# Output of a DFT surrogate for known or invented materials

Crystal, Method, Dipole potential step across the interface [eV]
Fm-3m Ag(100) on P21/c TaON(100), ML-r²SCAN+rVV10, -0.67
Pm-3m ScF3(100) on P42/mnm MgF2(101), ML-r²SCAN+rVV10, 1.03
CuCrO2(1-102)/hexagonal MoS2(0001) interface, ML-r²SCAN+rVV10, -0.10
CoSn2(100)/VS4(11-1) interface, ML-r²SCAN+rVV10, -0.10